formula  symmetry  case  theory  remark  result
amorphous indium germanium tin aluminum oxide (Ge/(In+Ge+Sn+Al) = 0.3, Sn/(In+Ge+Sn+Al) = 0.2, Al/(In+Ge+Sn+Al) = 0.19)  -  -  ML-r2SCAN+rVV10  a learned potential made the glass  density ρ 5.51 g/cm³
orthorhombic Nd7Fe5Sb7Pd10  Cmm2  -  ML-DFT (r2SCAN)  4f levels left out  estimated Eg 0.00 eV
amorphous gallium niobium oxide (Nb/(Ga+Nb) = 0.46)  -  -  ML-r2SCAN+rVV10  a learned potential made the glass  density ρ 4.64 g/cm³
trigonal InSBr (indium thiobromide)  P3m1  -  ML-r2SCAN and r2SCAN+rVV10  -  clamped-ion dielectric permittivity ε(∞) 4.94
Zr3Bi2Sb  Cmcm  -  ML-r2SCAN+rVV10  -  estimated Eg 0.00 eV
PbTiO3/K0.5Ag0.5TaO3 on NaSbO3(001)  -  -  an ML model of a dielectric-dependent hybrid with spin–orbit coupling  this method failed a lab check  valence band offset (PbTiO3 relative to K0.5Ag0.5TaO3) 0.92 eV
trigonal CoCrCsF9  P3_1  -  ML-hybrid DFT (HSE06)  -  estimated Eg 2.40 eV
monoclinic Al2Ba3P4  C2/c  (11-1) surface  ML-r2SCAN+rVV10  -  IP 3.52 eV
LiAgAl2S4  I-4  Zr on Li's site  ML-r2SCAN with HSE06 band edges  further charges may be stable  transition level ε(+/0) measured from the VBM 2.78 eV
tetragonal CuCaSi  P4/nmm  (001) surface  ML-DFT (r2SCAN)  -  E_vac − EF 2.25 eV
amorphous SiO2/HfO2 stack with an oxide layer whose cations are 75% tungsten and 25% dysprosium  -  -  ML-DFT (r2SCAN)  a learned potential made the glass; this method failed a lab check; the HfO2 is largely crystalline  gate threshold voltage shift -0.201 V
orthorhombic TaLaN3  Imma  -  ML-DFT (r2SCAN)  -  estimated Eg 0.00 eV
triclinic Zr2Hf3Ca2O12  P-1  -  ML-DFT (r2SCAN)  -  estimated Eg 4.72 eV
NiAl(110) on Y2Si2O7(110) (thortveitite structure)  -  -  ML-r2SCAN+rVV10 with HSE06 band edges  -  n-type barrier height 2.29 eV
tetragonal Ca6SiGe2  P4/mmm  phosphorus replacing silicon  ML-hybrid DFT (HSE06)  further charges may be stable  transition level ε(+/0) measured from the VBM 0.50 eV
Sc5Au2Sb  Cmcm  (112) surface  ML-r2SCAN+rVV10  -  E_vac − EF 3.47 eV